At the ML-r2SCAN+rVV10 level, bilayer In2Se5 (remark: this method failed a lab check) shows a work of separation of 0.317 J/m².
At the ML-r2SCAN meta-GGA level, a (110) slab of tetragonal magnesium vanadium oxide (Mg₄V₃O₁₀) [I4/mmm, No. 139] shows a HCOO adsorption energy (r2SCAN) of -1.80 eV.
According to ML-r2SCAN meta-GGA, neutral V_S in orthorhombic CuMnAsS₄ [Imma, No. 74] (S-rich) has a formation energy of 0.73 eV.
At the ML-r2SCAN+rVV10 level, bilayer GeCl2 (remark: this method failed a lab check) shows a work of separation of 0.208 J/m².
At the ML-r2SCAN meta-GGA level, amorphous Al44Si40Ta16 oxide (remark: a learned potential made the glass) shows an estimated gap with tail states of 3.88 eV.
At the ML-HSE06+SOC level, the Ge/Hg₀.₅Cd₀.₅S₀.₆₂₅Se₀.₃₇₅ interface, coherently strained to (001)-oriented Si (remark: this method failed a lab check) shows a valence band offset of Ge with respect to Hg₀.₅Cd₀.₅S₀.₆₂₅Se₀.₃₇₅ of 1.05 eV.
At the ML-r2SCAN meta-GGA level, BeCdB3As8S3 [Cmmm] shows a resistivity ρ at 300 K of 42.5 micro-ohm cm.
According to ML-r2SCAN with hybrid band edges, the a-Al₀.₆Mg₀.₄N₁.₃/Si interface (remark: a learned potential made the glass; this method failed a lab check) has an electron tunneling barrier of 0.75 eV.